Compound & Space group & Case & Method & Remark & Result \\
\hline
KCu$_{4}$(PO$_{4}$)$_{3}$ & P$\bar{1}$, no. 2 & - & ML-r2SCAN+U & - & bulk elastic modulus 81 GPa \\
polar orthorhombic hafnia-structured ZrO$_{2}$(110)–Al(111) interface & - & - & ML-r2SCAN+rVV10 & this method failed a lab check & work of interfacial separation per unit area 1.45 J m⁻² \\
β-Al$_{0.75}$In$_{0.5}$Ga$_{0.75}$O$_{3}$/β-Al$_{0.5}$Ga$_{1.5}$O$_{3}$ heterojunction on a ($\bar{2}$01) β-Al$_{0.5}$Ga$_{1.5}$O$_{3}$ substrate & - & - & an ML model of a dielectric-dependent hybrid + spin-orbit coupling & this method failed a lab check & barrier height for holes going from the first layer to the second layer 0.38 eV \\
amorphous SiO2/HfO2 with an oxide layer of 75% Nb and 25% Pr & - & - & ML-r²SCAN & a learned potential made the glass; this method failed a lab check; the HfO2 is largely crystalline & threshold voltage shift ΔV$_{th}$ -0.256 V \\
Ti$_{2}$CuAl$_{5}$ & Pbam, no. 55 & - & ML-r²SCAN & - & formation energy from the elements -0.43 eV per atom \\
K3NaTl4Br8 & R-3m & - & ML-r2SCAN+rVV10 & without LO-TO splitting & highest phonon wavenumber at q = 0 (without LO–TO splitting) 151 cm-1 \\
amorphous Sb12As5Te83 & - & - & ML-r2SCAN+D3 & a learned potential made the glass & formation energy 0.08 eV per atom \\
BaLaCuTeSe$_{2}$ & Cmcm, no. 63 & - & ML-r2SCAN+rVV10 & - & electron band mass 0.70 m0 \\
Ba2ZrO4 & I4/mmm & N on O's site & ML-HSE06 & further charges may be stable & trap level E$_{t}$ − E$_{v}$ (0/−1) 1.89 eV \\
Ru & P6$_{3}$/mmc, no. 194 & dilute W dopant & ML-r²SCAN & - & heat of solution ΔH$_{sol}$ from the pure element -0.19 eV \\
AlN(0001)–Cu$_{3}$Se$_{2}$ interface & - & - & ML-r2SCAN with HSE06 band edges & this method failed a lab check & n-type Schottky barrier height 2.15 eV \\
Sr$_{2}$LaWO$_{6}$ & P$\bar{1}$, no. 2 & - & ML-r2SCAN+U & - & bulk elastic modulus 129 GPa \\